Estimates for ideal, clean interfaces

## cubic SiGe(110) grown on hexagonal LaSeF(10-10)
ML-r²SCAN+rVV10 results
work of separation: 0.7 J m-2

## cubic Cu(111) grown on monoclinic BaBiO3(111)
ML-r²SCAN+rVV10 results
remark: this method failed a lab check: work of separation
work of separation: 1.79 J m-2

## cubic Ag(100) grown on hexagonal AlB2(0001)
ML-r²SCAN+rVV10 results
work of separation: 2.28 J m-2

## orthorhombic NiSb2(010) grown on monoclinic As2Te3(100)
ML-r²SCAN+rVV10 results
remark: this method failed a lab check: work of separation
work of separation: 0.66 J m-2

## hexagonal Tl(10-10) grown on orthorhombic KNbO3(010)
ML-r²SCAN+rVV10 results
remark: this method failed a lab check: work of separation
work of separation: 0.46 J m-2

## orthorhombic NiB(110) grown on hexagonal Zr5Si3(10-10)
ML-r²SCAN+rVV10 results
work of separation: 3.97 J m-2

## cubic PrHg(111) grown on rhombohedral RbSmO2(0001)
ML-r²SCAN+rVV10 results
remark: this method failed a lab check: work of separation
work of separation: 0.36 J m-2

## Fm-3m LaH2(111) on Pm-3n Nb3Ge(111)
ML-r²SCAN+rVV10 results
work of separation: 2.46 J m-2

## cubic MgAl2O4(100) grown on tetragonal LiOH(001)
ML-r²SCAN+rVV10 results
work of separation: 0.35 J m-2

## P63/mmc Dy(10-10) on P42/mnm TaO2(110)
ML-r²SCAN+rVV10 results
work of separation: 3.21 J m-2

## cubic NdCd(111) grown on cubic NaI(100)
ML-r²SCAN+rVV10 results
remark: this method failed a lab check: work of separation
work of separation: 0.43 J m-2

## Fm-3m Pt(100) on P42/mnm TaO2(100)
ML-r²SCAN+rVV10 results
work of separation: 2.46 J m-2